# Neural-network predictions for real and hypothetical materials

Crystal, Symmetry, System, Functional, Remark, Result
Ru2Ta3C3, I4/mmm, -, ML-DFT (r2SCAN), -, enthalpy of formation -0.42 eV atom⁻¹
melt-quenched amorphous Ga0.78Sc0.19Ti0.03O0.822N0.462, -, -, ML-hybrid DFT (HSE06), a learned potential made the glass, predicted E_gap (incl. tail states) 3.30 eV
In0.5Ga0.5As/In0.25Al0.75As on GaAs(110), -, -, ML-HSE06+SOC, this method failed a lab check, valence band discontinuity ΔE_v (positive if higher in the first layer) 0.50 eV
ordered Ca0.5Sr0.5O (11-20) surface, R-3m, from the bulk band edges, ML-DFT (r2SCAN), -, ionization potential 3.90 eV
V3Ge/ZnO(000-1) Schottky junction, -, -, ML-r2SCAN with HSE06 band edges, this method failed a lab check, n-type SBH 0.17 eV
Pnnm PtGe2(101)/Fm-3m CaF2(111), -, -, ML-r2SCAN+rVV10 with HSE06 band edges, this method failed a lab check, n-type SBH 3.84 eV
BiLu6Li3S12, Pm, -, ML-r2SCAN+rVV10, without LO-TO splitting, top zone-centre optical mode 372 cm-1
ZnAgCuRh, P6/mmm, -, ML-DFT (r2SCAN), -, shear modulus of elasticity 52 GPa